# Learned estimates of DFT results

SnLa₂ZnN₄ (I4̄2m), temperature: 300 | ML-DFT-r2SCAN | lattice contribution to the thermal conductivity at 300 K (directional average, single isotope per element, r2SCAN + BTE): 5.1 W/mK
CoBa₂KO₄ (Pnma), temperature: 300 | ML-DFT-r2SCAN | lattice contribution to the thermal conductivity at 300 K (directional average, single isotope per element, r2SCAN + BTE): 1.65 W/mK
AuSrBaP (F4̄3m), 300 K | ML-r2SCAN+rVV10 | isotopically pure κ_ph: 1.15 W/mK
Co3Sb4O9 (R3), temperature: 300 | ML-DFT-r2SCAN | lattice contribution to the thermal conductivity at 300 K (directional average, single isotope per element, r2SCAN + BTE): 1.62 W/mK
IrCuGa₃Y₂O₁₁ (P1) | ML-DFT-r2SCAN | lattice contribution to the thermal conductivity at 300 K (directional average, single isotope per element, r2SCAN + BTE): 4.1 W/mK
ScNb₃P₆O₂₄ (R3) | ML-r2SCAN+rVV10 | lattice contribution to the thermal conductivity at 300 K (directional average, single isotope per element, r2SCAN + BTE): 1.23 W/mK
CaB6S4N4 (C2/c), temperature: 300 | ML-DFT-r2SCAN | lattice contribution to the thermal conductivity at 300 K (directional average, single isotope per element, r2SCAN + BTE): 9.2 W/mK
Rb₂PtO₆H₆ (P2₁/c), 300 K | ML-DFT-r2SCAN | isotopically pure κ_ph: 1.60 W/mK
Al₂KGeAs (P3m1), temperature: 300 | ML-r2SCAN+rVV10 | lattice contribution to the thermal conductivity at 300 K (directional average, single isotope per element, r2SCAN + BTE): 6.6 W/mK
BiCo₅S₂O₁₆ (P4₁), 300 K | ML-r2SCAN+U | isotopically pure κ_ph: 2.89 W/mK
CdLa₂O₄ (Fd3̄m) | ML-DFT-r2SCAN | lattice contribution to the thermal conductivity at 300 K (directional average, single isotope per element, r2SCAN + BTE): 5.8 W/mK
RbNaMoF6 (P-31c), at 300 K | ML-r2SCAN+U | isotopically pure κ_ph: 0.89 W/mK
ThBaS₃ (Pnma) | ML-r2SCAN+rVV10 | lattice contribution to the thermal conductivity at 300 K (directional average, single isotope per element, r2SCAN + BTE): 1.49 W/mK
Hf₂ON₂ (C2) | ML-r2SCAN+rVV10 | lattice contribution to the thermal conductivity at 300 K (directional average, single isotope per element, r2SCAN + BTE): 13.8 W/mK
Li₂Ba₄O₁₀ (P2₁/c), 300 K | ML-DFT-r2SCAN | isotopically pure κ_ph: 1.67 W/mK
Co3MnSe4 (Cm), at 300 K | ML-r2SCAN+rVV10 | isotopically pure κ_ph: 6.1 W/mK